# ML estimates (not simulated directly)

ML-r²SCAN run on K2Ni(SCN)4 in P2_1/c, no. 14 finished: mh = 5.8 mₑ
ML-r2SCAN+U+rVV10 run on GaH2F2 in P2/c, no. 13 finished: mh = 2.28 mₑ
ML-r2SCAN, averaged at 300 K, over all directions run on Fr2SiSn3Cl12 in P-1, no. 2 finished: ⟨mh*⟩ = 2.87 mₑ
ML-r2SCAN+U run on CuNiGaF6 in P-31c, no. 163 finished: mh = 21.2 mₑ
ML-r2SCAN+U run on Na2FeIn(P2O7)2 in P1 finished: mh = 7.9 mₑ
ML-r2SCAN+U+rVV10 run on Sr2WF8 in C2/m, no. 12 finished: mh = 19.9 mₑ
ML-r2SCAN+rVV10 run on CsScCBr6 in Cmmm, no. 65 finished: mh = 4.4 mₑ
ML-r2SCAN+rVV10 run on C4H5CdN2O4La in P4/nmm, no. 129 finished: mh = 2.15 mₑ
ML-r2SCAN+rVV10 run on PdSnS3 in I-43m, no. 217 finished: mh = 1.82 mₑ
ML-r²SCAN run on SrReO4 in Pbcn, no. 60 finished: mh = 5.7 mₑ
ML-HSE06 with spin-orbit coupling where it matters, averaged at 300 K, over all directions run on C9H8N4 in P4_2/n, no. 86 finished: average hole effective mass (HSE06) = 8.1 mₑ
ML-r²SCAN run on HfSnGe2O8 in P222_1, no. 17 finished: mh = 4.7 mₑ
ML-r2SCAN+rVV10 run on Rb6Y6Zr3C2Br34 in Cm, no. 8 finished: mh = 14.3 mₑ
ML-r²SCAN run on KNa2NpO4 in Fmmm, no. 69 finished: mh = 15.7 mₑ
ML-r2SCAN+rVV10 run on C9H16EuNaO9 in P-1 finished: mh = 11.1 mₑ
ML-r2SCAN, averaged at 300 K, over all directions run on GeSiSe4 in P2_1/c, no. 14 finished: ⟨mh*⟩ = 1.95 mₑ
ML-r2SCAN+rVV10 run on Rb2GeI2BrCl in Pm, no. 6 finished: mh = 0.302 mₑ
ML-r2SCAN+U run on HfUTl2Cl12 in P-1, no. 2 finished: mh = 5.0 mₑ
ML-r2SCAN+U run on Zn2TiWO6 in R3, no. 146 finished: mh = 2.99 mₑ
ML-r2SCAN+rVV10 run on MgZnF4 in I-42m, no. 121 finished: mh = 4.6 mₑ
ML-r2SCAN+U run on Be3ZnFe6Bi2O16 in Cmme, no. 67 finished: mh = 3.8 mₑ
ML-r2SCAN+rVV10 run on SrGe5Te6 in C2/m finished: mh = 0.190 mₑ
ML-r²SCAN run on Cs3Ga2(AsO4)3 in Cmc21 finished: mh = 18.3 mₑ
ML-r2SCAN+rVV10 run on K2HfBrCl5 in I4mm, no. 107 finished: mh = 1.59 mₑ
ML-r²SCAN run on BaSr2Ge3O9 in P-1, no. 2 finished: mh = 8.7 mₑ
ML-r2SCAN+rVV10, without spin-orbit coupling, averaged at 300 K, over all directions run on Ca3Te2S4 in Pa-3, no. 205 finished: ⟨mh*⟩ = 2.63 mₑ
ML-r2SCAN+rVV10 run on Cs6RbNa2GaSi2Bi2 in P1, no. 1 finished: mh = 3.3 mₑ
ML-r²SCAN run on lithium metathioborate in Pna2_1, no. 33 finished: mh = 0.88 mₑ
ML-r2SCAN+rVV10 run on K4Y3ScTe8 in R-3m finished: mh = 0.49 mₑ
ML-r²SCAN run on Cs2K4Zn2O5 in C2/m, no. 12 finished: mh = 14.8 mₑ
ML-r²SCAN run on Li6Mn2O7 in P3c1, no. 158 finished: mh = 8.1 mₑ
ML-r2SCAN+U+rVV10 run on Hf4H12N2O10Ta2Nb2 in P21/c finished: mh = 3.5 mₑ